Rough figures, taken from calculations and perturbed at random

α-quartz SiO2, Sn_Si substitutional defect with one S atom in place of a host O atom as its nearest neighbour / approximate HSE06 (remark: S_O–Sn_Si(+3) may not be converged; S_O(+2) may not be converged; the host may rearrange around S_O(+2)) / binding energy evaluated at the valence band's top 2.92 eV
zinc-blende GaAs, complex of C replacing an As atom and substitutional C on the As sublattice / approximate HSE06 / complex binding energy for total charge -2 -0.91 eV
monoclinic ZrO2, vacancy on the O sublattice paired with Sr occupying one Zr site at nearest-neighbour distance / approximate HSE06 (remark: at or just beyond a band edge in HSE06) / thermodynamic charge transition level (-2/-3) from the valence band 4.72 eV
4H-SiC, O on the Si site paired with a Si vacancy, q = 0, unpaired electrons: 2 / approximate r2SCAN (remark: In r2SCAN the search met a form with two or more host atoms on other elements' sites, 5.6 eV under the path's top; The r2SCAN search in 96 sites also met a path whose top is at only about 6.6 eV; If the spin changes on the way, to 0 unpaired electrons, the barrier in r2SCAN could be as low as 5.44 eV; If the spin changes on the way, to 0 unpaired electrons, the barrier in HSE06 could be as low as 5.82 eV, or lower if opposite spins part; In r2SCAN, in the smaller cell, this record's own spin lies at only 6.23 eV at the highest saddle of the path with 0 unpaired electrons) / diffusion barrier (within the (0 0 1) plane) 7.39 eV